Estimated by a model fitted to DFT

Q: What does surrogate HSE06 give for As on Si's site next to interstitial K in alpha-quartz SiO2 (P3221)?
A: The pair binding energy at total charge 0 is 1.72 eV.

Q: What does ML-HSE06 give for As on the O site next to a N atom at an interstitial site in bixbyite In2O3 (remark: shallow levels aren't counted)?
A: The thermodynamic charge transition level (+6/+4) from the valence band is 0.1 eV.

Task: estimate the ML-estimated HSE06 result for the nearest-neighbour configuration of the Sc_Sn substitutional defect and F at a site normally held by O in α-SnO.
Answer: binding energy (Fermi level at mid-gap) 0.43 eV

Task: estimate the ML-HSE06 result for Ti substituting for Mo with substitutional Ta on the Mo site as its nearest neighbour in molybdenite (MoS2) (P63/mmc).
Answer: binding energy in the neutral charge state -0.04 eV

Task: estimate the surrogate HSE06 result for As on O's site next to Ga on O's site in wurtzite ZnO (remark: shallow levels aren't counted).
Answer: +4/+3 ionization level above the VBM 0.04 eV

Task: estimate the ML-estimated HSE06 result for S on O's site next to Sc on Hf's site in HfZrO4 (Pc) (an ordered alloy).
Answer: binding energy of the complex formed via S_O(+2) + Sc_Hf(-1) → S_O–Sc_Hf(+1) 0.8 eV

Task: estimate the estimated r2SCAN result for Ba migration by the interstitial mechanism in Ge (Fd-3m) (diamond-cubic, charge +2).
Answer: activation energy for migration 1.34 eV

Task: estimate the ML-estimated HSE06 result for substitutional Al on the Ca site adjacent to Cd occupying one Ca site in CaF2 (Fm-3m) (remark: shallow levels aren't counted).
Answer: (+3/+2) level measured from the valence band maximum 0.21 eV

Task: estimate the ML-HSE06 result for the nearest-neighbour configuration of one B atom in place of a host Al atom and substitutional Mn on the Al site in wurtzite AlN (P63mc).
Answer: stabilization energy of the pair in B_Al(0) + Mn_Al(0) → B_Al–Mn_Al(0) 0.26 eV

Q: What does ML-HSE06 give for a Sn atom occupying an O site beside Sb replacing a Sn atom in rutile SnO2 (P42/mnm)?
A: The binding energy (positive if they attract) (between neutral defects) is 0.56 eV.

Task: estimate the ML-predicted HSE06 result for the S_N-V_N complex in wurtzite GaN.
Answer: binding energy, neutral complex from neutral partners 1.04 eV

Task: estimate the surrogate HSE06 result for a complex of Hf substituting for Ti and a Na atom occupying a Ti site in rutile TiO2 (P42/mnm) (remark: shallow levels aren't counted).
Answer: transition level above valence band (-1/-3) 0.83 eV

Q: What does ML-predicted HSE06 give for interstitial Na next to interstitial Si in Si-I?
A: The fixed-charge binding energy for Na_i(+1) + Si_i(-1) → Na_i–Si_i(0) is 1.01 eV.

Q: What does surrogate HSE06 give for N on C's site next to S on Si's site in 4H-SiC (remark: shallow levels aren't counted)?
A: The thermodynamic charge transition level (+3/+2) from the valence band is 0.36 eV.

Task: estimate the ML-predicted HSE06 result for the Ba_Al-S_O pair in α-Al2O3.
Answer: stabilization energy of the pair in Ba_Al(+1) + S_O(+2) → Ba_Al–S_O(+3) 3.36 eV

Q: What does ML-predicted hybrid DFT (HSE06) give for C replacing O neighboring vanadium in an interstitial position in monoclinic HfO₂?
A: The binding energy (C_O⁶⁺ + vanadiumᵢ²⁺ ⇌ (C_O-vanadiumᵢ)⁸⁺, positive means attraction) is -1.97 eV.